Formula	Functional	Remark	Electron barrier from the first layer into the second [eV]
InAs–In$_{0.5}$Ga$_{0.5}$As$_{0.3125}$P$_{0.6875}$ heterointerface on a (110) GaAs substrate	ML-HSE06 + SOC	this method failed a lab check	0.62
GaSb–Al$_{0.1875}$In$_{0.8125}$As heterointerface on a (110) GaSb substrate	ML-HSE06 + SOC	this method failed a lab check	-0.78
Zn$_{0.875}$Mg$_{0.125}$Se$_{0.9375}$Te$_{0.0625}$–Ge heterointerface on a (110) MgS$_{0.8125}$Se$_{0.1875}$ substrate	ML-HSE06 + SOC	this method failed a lab check	-0.16
GaSb/In0.5625Al0.4375As0.75Sb0.25 on InAs(001)	ML-HSE06 + SOC	this method failed a lab check	-0.33
Zn$_{0.6875}$Cd$_{0.3125}$S$_{0.3125}$Se$_{0.6875}$–Ge$_{0.5625}$Si$_{0.4375}$ heterointerface on a (110) GaAs substrate	ML-HSE06 + SOC	this method failed a lab check	0.13
AlAs0.6875P0.3125/Al0.875Ga0.125As on GaAs(001)	ML-HSE06 + SOC	this method failed a lab check	0.22
Ga$_{0.5}$In$_{0.5}$As–In$_{0.125}$Al$_{0.5}$Ga$_{0.375}$As heterointerface on a (001) InP substrate	ML-HSE06 + SOC	this method failed a lab check	0.61
In$_{0.4375}$Al$_{0.5625}$As$_{0.625}$P$_{0.375}$–Ga$_{0.625}$In$_{0.375}$As heterointerface on a (110) GaAs substrate	ML-HSE06 + SOC	this method failed a lab check	-0.38
Al0.1875Ga0.8125Sb/In0.375Al0.5Ga0.125Sb on Al0.1875Ga0.8125Sb(001)	ML-HSE06 + SOC	this method failed a lab check	0.26
Al$_{0.8125}$In$_{0.1875}$N–In$_{0.3125}$Al$_{0.4375}$Ga$_{0.25}$N heterointerface on a (0001) ZnO substrate	ML-HSE06 + SOC	this method failed a lab check	-0.72
In$_{0.6875}$Al$_{0.3125}$P$_{0.875}$Sb$_{0.125}$–AlSb$_{0.6875}$As$_{0.3125}$ heterointerface on a (001) MgSe substrate	ML-HSE06 + SOC	this method failed a lab check	0.28
Al$_{0.75}$In$_{0.25}$P–Ga$_{0.4375}$Al$_{0.5625}$As heterointerface on a (001) AlAs substrate	ML-HSE06 + SOC	this method failed a lab check	0.43
Zn0.4375Cd0.5625Se/Cd0.375Mg0.625S0.125Se0.6875Te0.1875 on Zn0.625Cd0.375Se(001)	ML-HSE06 + SOC	this method failed a lab check	0.47
Ge0.875Sn0.125/Si0.59375Ge0.40625 on Ge(001)	ML-HSE06 + SOC	this method failed a lab check	-0.36
GaSb$_{0.625}$As$_{0.375}$–In$_{0.6875}$Al$_{0.0625}$Ga$_{0.25}$As heterointerface on a (001) InP substrate	ML-HSE06 + SOC	this method failed a lab check	-0.56
Ga$_{0.1875}$In$_{0.8125}$P–In$_{0.3125}$Ga$_{0.6875}$As$_{0.9375}$P$_{0.0625}$ heterointerface on a (001) GaAs substrate	ML-HSE06 + SOC	this method failed a lab check	-0.17